Read every value below as a machine-learned estimate of what the stated method would give, not as a calculation or measurement. Some random noise has been added.

Our estimated r2SCAN+rVV10 estimate of the film-substrate work of separation (including relaxation, with the impurity remaining on the surface where it is more stable) for the interface between Pb(111) and AlF₃(011̄2) (rhombohedral trifluoride structure) containing B at 0.89 monolayer coverage (remark: this method failed a lab check: a work of adhesion's change between two substrates) is 0.26 J/m².
The value we adopt for the estimated r2SCAN+rVV10 interfacial work of separation (both surfaces relaxed, impurity retained by the one that binds it more strongly) of an interface holding Al at an areal density of 9.7 nm^-2 between Au(111) and Ni₂Si(210) (Co2Si structure) (remark: this method has passed no lab check, and failed one on pairs that react) is 3.0 J/m².
Entry for a layer of Au(001) on a substrate of IrSi(011) (MnP structure) with S at 6.0 atoms per nm² sandwiched between them (remark: not checked against measurements): estimated r²SCAN relaxed work of separation (impurity left on the energetically preferred surface) = 0.5 J/m².
The relaxed separation work (lower of the values for leaving the impurity on the film or on the substrate) obtained with estimated r2SCAN+rVV10 for K(110) bonded to N-terminated Ta₂N(0001) (ε-Fe2N structure) with Zr at a coverage of 2.50 ML in between (remark: this method has passed no lab check, and failed one on pairs that react) is 0.9 J/m².
Entry for Ba(110)/LaB₆(111) (calcium hexaboride structure) with a sheet density of 3.4e14 F atoms per cm² between film and substrate (remark: this method has passed no lab check, and failed one on pairs that react): estimated r2SCAN+rVV10 work of separation (relaxed separated slabs minus the joined interface, per unit area, with the impurity on its preferred side) = 1.3 J/m².
With exchange and correlation described by estimated r²SCAN, the work of separation after relaxation for a film of Re(0001) on Mo₂C(111) (ζ-Fe2N structure) with 0.53 ML of N at the interface (remark: not checked against measurements) is 2.7 J/m².
Density functional theory with estimated r2SCAN+rVV10 puts the work of adhesion (energy per area to part the interface into relaxed surfaces, leaving the impurity where the energy is lower) for the interface between Au(111) and BaWO₄(001) (scheelite structure) containing S at an areal density of 10.6 nm^-2 (remark: this method failed a lab check: a work of adhesion's change between two substrates) at 0.4 J/m².
The entry for InTaO₄(010) (wolframite structure) coated with Ag(111), with 0.60 ML of P at the boundary (remark: this method failed a lab check: a work of adhesion's change between two substrates) records the estimated r2SCAN+rVV10 work of separation (relaxed separated slabs minus the joined interface, per unit area, with the impurity on its preferred side) as about 0.66 J/m².
Note that the estimated r²SCAN separation energy per unit area (after relaxation, impurity kept on the side that minimizes the energy) for an overlayer of Sn(100) on TiSi₂(010) (C49 structure) with C impurities at 2.7e14 cm⁻² at the buried interface (remark: not checked against measurements) is 0.7 J/m².
System: the Sn(100)/ZnAl₂O₄(001) (spinel structure) boundary decorated with a sheet density of 1.2e15 N atoms per cm² (remark: not checked against measurements); functional: estimated r²SCAN; work of separation after relaxation: 0.1 J/m².
Estimated r2SCAN+rVV10 predicts the relaxed work of separation (impurity left on the energetically preferred surface) for the Ir(111)/HfO₂(111) (baddeleyite structure) stack with C at 0.60 monolayer coverage between the layers (remark: this method failed a lab check: a work of adhesion's change between two substrates) to be 1.30 J/m².
According to estimated r²SCAN, the work of separation (relaxed, with the impurity staying on whichever surface gives the lower energy) for the Sb(0001)/LaOBr(001) (matlockite structure) interface with a sheet density of 7.3e14 O atoms per cm² (remark: not checked against measurements) equals 0.17 J/m².
